Compound & Symmetry & Case & Theory & Remark & Result \\
\hline
tetragonal TiCoO$_{3}$ & P4/nbm, tetragonal & - & ML-r²SCAN+U and HSE06 & - & electronic permittivity 5.1 \\
rhombohedral Zn$_{2}$YSbO$_{6}$ & R3, rhombohedral & - & ML-r2SCAN & - & hole mass 4 m_e \\
tetragonal TiNa$_{4}$Se$_{4}$ & I$\bar{4}$2m, tetragonal & - & ML-r²SCAN+rVV10 & - & predicted band gap 2.4 eV \\
orthorhombic Al$_{2}$Zn$_{3}$Ca$_{3}$ & Cmcm, orthorhombic & - & ML-r2SCAN & - & bulk modulus 45 GPa \\
rhombohedral GaBePSe (11$\bar{2}$0) & R3m, rhombohedral & from the bulk band edges & ML-HSE06 & - & ionization energy 5.9 eV \\
triclinic CrNaRbKCl$_{3}$F$_{3}$ & P$\bar{1}$, triclinic & - & ML-r²SCAN+U & without LO-TO splitting & top optical phonon 503 cm-1 \\
tetragonal ZnPt$_{3}$Mg$_{4}$ & I4/mmm, tetragonal & - & ML-r2SCAN & - & shear modulus 45 GPa \\
amorphous Si$_{17.3}$Sc$_{15}$Sr$_{5.3}$O$_{62.4}$ & - & - & ML-r2SCAN & a learned potential made the glass & predicted gap with tail states 4.4 eV \\
tetragonal PtIrSn$_{2}$Ni$_{10}$Mn$_{2}$La & P4/nmm, tetragonal & - & ML-r2SCAN & - & bulk modulus 162 GPa \\
monoclinic MnRb$_{2}$H$_{3}$Cl$_{6}$ & P2/c, monoclinic & - & ML-r2SCAN & - & energy of formation -1.3 eV/atom \\
orthorhombic RaLi$_{2}$GeO$_{4}$ & Pmn2$_{1}$, orthorhombic & - & ML-r2SCAN & - & electronic permittivity by r2SCAN 3.2 \\
Mg2BeSe3 & Cmc21 & - & ML-r2SCAN & - & shear modulus 25 GPa \\
orthorhombic DyRbSb$_{2}$Te$_{5}$ (001) & Pnma, orthorhombic & - & ML-r2SCAN & 4f levels left out & ionization energy 5.1 eV \\
junction between Al$_{0.875}$Ga$_{0.125}$As$_{0.6875}$P$_{0.3125}$ and Si$_{0.25}$Ge$_{0.6875}$Sn$_{0.0625}$ on Ge$_{0.875}$Sn$_{0.125}$(001) & - & - & ML-HSE06+SOC & this method failed a lab check & electron barrier from the first layer into the second 0.0 eV \\
R-3c AlF3(11-20) on I-42d CuGaSe2(110) & - & - & ML-r²SCAN+rVV10 & this method failed a lab check & work of separation 0.5 J/m² \\
monoclinic Bi$_{2}$SrO$_{4}$ (11$\bar{2}$) & C2/m, monoclinic & - & ML-r2SCAN & - & surface energy 0.3 J/m2 \\
monoclinic Zn$_{2}$BPN$_{4}$ (010) & Pc, monoclinic & - & ML-r2SCAN & - & ionization energy 5.5 eV \\
rhombohedral In$_{8}$NbTi$_{3}$Ga & R3m, rhombohedral & - & ML-HSE06 & - & predicted band gap 0.0 eV \\
a-GeO–InGaAs$_{2}$ interface & - & - & ML-r²SCAN with hybrid band edges & a learned potential made the glass; this method failed a lab check & electron barrier 2.1 eV \\
cubic Ti$_{4}$MgO$_{8}$ & F$\bar{4}$3m, cubic & neutral missing O atom ($\mathrm{v_{O}}$), O-rich growth conditions & ML-r2SCAN & - & defect formation energy 6.0 eV \\
cubic VNa$_{3}$Se$_{4}$ & I$\bar{4}$3m, cubic & H in an interstitial position ($\mathrm{H_{i}}$) & ML-HSE06 & further charges may be stable & transition level above valence band (+1/0) 0.8 eV \\
rhombohedral CrScBa$_{3}$O$_{6}$ (11$\bar{2}$0) & R$\bar{3}$c, rhombohedral & from the bulk band edges & ML-r²SCAN+U & - & ionization energy 2.7 eV \\
PtGe(001) [Pnma] on BaS(10$\bar{1}$0) [P6$_{3}$mc] & - & - & ML-r²SCAN+rVV10 with HSE06 band edges & this method failed a lab check & electron barrier 1.2 eV \\
BiNiIO6 & I222 & - & ML-r2SCAN & - & mean electron mass 0.9 m_e \\
SrSn$_{2}$As$_{2}$(0001) [R$\bar{3}$m] on HgCdTe$_{2}$(001) [P$\bar{4}$m2] [zincblende (100)] & - & - & ML-r²SCAN+rVV10 with HSE06 band edges & this method failed a lab check & electron barrier -0.3 eV \\
orthorhombic Ga$_{6}$B$_{2}$SbAs$_{3}$Se$_{16}$ & Cccm, orthorhombic & B self-interstitial ($\mathrm{B_{i}}$) & ML-HSE06 & further charges may be stable & transition level above valence band (0/-1) 1.3 eV \\
Cu(001) on SnO2(101) (rutile structure) & - & - & ML-r²SCAN+rVV10 & this method failed a lab check & work of separation 1.9 J/m² \\
tetragonal RhMoTa$_{2}$ (101) & P4$_{2}$/mmc, tetragonal & - & ML-r2SCAN & - & work function 4.1 eV \\
Ag2Al2Te3Se & C2 & - & ML-r²SCAN+rVV10 & - & mean lattice thermal conductivity with one isotope of each element at 300 K by the Boltzmann equation in r2SCAN 1.0 W/(m K) \\
trigonal Mo$_{3}$CsO$_{8}$ & P$\bar{3}$m1, trigonal & - & ML-r²SCAN+U & - & energy of formation -2.1 eV/atom \\
triclinic In$_{2}$AuAgS$_{4}$ & P$\bar{1}$, triclinic & - & ML-r2SCAN & - & mean electron mass 0.23 m_e \\
Mg16TiSi7Ge8P32 & I-4 & (100) surface & ML-r2SCAN & - & surface energy 1.0 J/m2 \\